Estimated by a model fitted to DFT

surrogate r2SCAN+rVV10 run on hexagonal NbSe₂(0001) grown on tetragonal MnIr(101) finished: work of separation = 1.71 J/m²
surrogate r2SCAN+rVV10 run on P63/mmc RhTe(10-10) on P-4m2 AlGaAs2(112) [zincblende (110)] (remark: this method failed a lab check: work of separation) finished: work of separation = 1.1 J/m²
surrogate r2SCAN+rVV10 run on Fd-3m HfMo2(110) on Fm-3m LiI(110) (remark: this method failed a lab check: work of separation) finished: work of separation = 1.01 J/m²
surrogate r2SCAN+rVV10 run on monoclinic BiSe₂(101̄) grown on tetragonal Ba₂PbO₄(110) finished: work of separation = 0.82 J/m²
surrogate r2SCAN+rVV10 run on cubic Nb₃Sn(100) grown on t-HfO₂(001) (remark: this method failed a lab check: work of separation) finished: work of separation = 2.07 J/m²
surrogate r2SCAN+rVV10 run on cubic TiIr₃(110) grown on hexagonal Ti₂InN(0001) finished: work of separation = 6.18 J/m²
surrogate r2SCAN+rVV10 run on NaCl-type TbAs(100) grown on cubic SrHg(111) finished: work of separation = 1.14 J/m²
surrogate r2SCAN+rVV10 run on hexagonal LiPd(101̄0) grown on orthorhombic AuSn₄(001) finished: work of separation = 2.28 J/m²
surrogate r2SCAN+rVV10 run on PuBr3-type DyCl₃(001) grown on hexagonal LiO(0001) finished: work of separation = 0.51 J/m²
surrogate r2SCAN+rVV10 run on NaCl-type InTe(100) grown on face-centered cubic Rh(111) finished: work of separation = 2.06 J/m²
surrogate r2SCAN+rVV10 run on full-Heusler Co₂FeSi(100) grown on trigonal La₂O₂Se(011̄1) (remark: this method failed a lab check: work of separation) finished: work of separation = 1.82 J/m²
surrogate r2SCAN+rVV10 run on orthorhombic Ru₄Si₃(001) grown on monoclinic Cu₂SiSe₃(010) (remark: this method failed a lab check: work of separation) finished: work of separation = 2.36 J/m²
surrogate r2SCAN+rVV10 run on TaN-terminated TaN(101̄1) (tungsten carbide type) covered by Ag(111) (remark: this method has passed no lab check, and failed one on pairs that react) finished: work of separation = 2.07 J/m²
surrogate r2SCAN+rVV10 run on orthorhombic Y₄C₅(100) grown on chalcopyrite MgGeP₂(100) (remark: this method failed a lab check: work of separation) finished: work of separation = 1.39 J/m²
surrogate r2SCAN+rVV10 run on hexagonal K₃Sb(101̄0) grown on trigonal SrMg₂N₂(0001) finished: work of separation = 0.38 J/m²
surrogate r2SCAN+rVV10 run on Al(111) on C-ended W2C(110) (ζ-Fe2N structure) (remark: this method has passed no lab check, and failed one on pairs that react) finished: work of separation = 2.7 J/m²
surrogate r2SCAN+rVV10 run on orthorhombic AuSn₄(010) grown on cubic RuTe₂(100) (remark: this method failed a lab check: work of separation) finished: work of separation = 0.94 J/m²
surrogate r2SCAN+rVV10 run on Pbcn FeAl3Si2(100) on F-43m AlSb(100) (remark: this method failed a lab check: work of separation) finished: work of separation = 1.41 J/m²
surrogate r2SCAN+rVV10 run on cubic SrPd₂(100) grown on trigonal SrSb₂O₆(101̄2) (remark: this method failed a lab check: work of separation) finished: work of separation = 2.56 J/m²
surrogate r2SCAN+rVV10 run on rock salt-type NbC(001) covered by Al₃Sc(111) (remark: this method has passed no lab check, and failed one on pairs that react) finished: work of separation = 2.13 J/m²
surrogate r2SCAN+rVV10 run on cubic ZrMo₂(100) grown on normal spinel MgIn₂S₄(100) (remark: this method failed a lab check: work of separation) finished: work of separation = 3.37 J/m²
surrogate r2SCAN+rVV10 run on cubic FeRh(111) grown on tetragonal Ba₂OTe(001) (remark: this method failed a lab check: work of separation) finished: work of separation = 1.14 J/m²
surrogate r2SCAN+rVV10 run on L12 TmIn₃(100) grown on trigonal ZrSe₂(0001) (remark: this method failed a lab check: work of separation) finished: work of separation = 1.13 J/m²
surrogate r2SCAN+rVV10 run on I41/amd YSi2(101) on P21/c Pb2O3(100) (remark: this method failed a lab check: work of separation) finished: work of separation = 2.73 J/m²
surrogate r2SCAN+rVV10 run on orthorhombic Ag₂SO₄(011) grown on cubic TiCoSb(110) finished: work of separation = 1.86 J/m²
surrogate r2SCAN+rVV10 run on P6/mmm ScB2(0001) on Immm Na2PtO2(011) (remark: this method failed a lab check: work of separation) finished: work of separation = 1.08 J/m²
surrogate r2SCAN+rVV10 run on orthorhombic PtO₂(100) grown on mullite-type Bi₂Al₄O₉(100) finished: work of separation = 0.63 J/m²
surrogate r2SCAN+rVV10 run on Pnma LaGaO3(001) on P4mm BaTiO3(110) finished: work of separation = 2.93 J/m²
surrogate r2SCAN+rVV10 run on bcc Cs(100) grown on cubic HfN(100) finished: work of separation = 0.39 J/m²
surrogate r2SCAN+rVV10 run on HfO₂(001) (baddeleyite type) covered by Au(001) (remark: this method failed a lab check: a work of adhesion's change between two substrates) finished: work of separation = 0.82 J/m²
surrogate r2SCAN+rVV10 run on orthorhombic Fe₃Al₂Si₄(001) grown on cubic TiC(100) finished: work of separation = 3.18 J/m²
surrogate r2SCAN+rVV10 run on Mg-terminated aluminium diboride-type MgB₂(0001) covered by Bi(0001) (remark: this method has passed no lab check, and failed one on pairs that react) finished: work of separation = 0.98 J/m²